Estimates, from a fitted model

# ML-estimated atomic volume [Å³]; ML-estimated heat conductivity [W/(m K)]; ML-estimated Young's modulus E [GPa]
Cs2Pt0.95Mg0.05Cl6 29.5, 0.69, 16.9
Cs₂TbF₆ 20.0, 1.2, 22.2
Sr₁₆CuP₄H₁₄S₂O₂ 19.82, 1.6, 72
Ba₃Ta₂Se₈.₈S₀.₂ 28.0, 0.50, 41.0
S₀.₅Se₀.₅N 18.38, 2.8, 17.0
EuMnSn 26.1, 2.6, 71
EuPtO3 12.43, 5.5, 166
Yb₂Cu₂Mg 22.8, 32, 48.0
RbCdC₃O₃N₃ 15.83, 1.5, 27.0
Rb₃GdGe₅ 31.0, 1.4, 34.9
Dy₄Ta₂Ti₂Se₃O₁₂ 15.27, 1.9, 129
LiInSe₂O₆ (I4̄2d) 13.79, 2.0, 57
Y3Si5Br1.35N7.65O 13.92, 5.2, 166
EuK₃Mo₃Se₁₂ 29.1, 0.9, 22.1
BeCaF4 12.04, 4.4, 69
molybdenum monoxide 11.21, 28, 254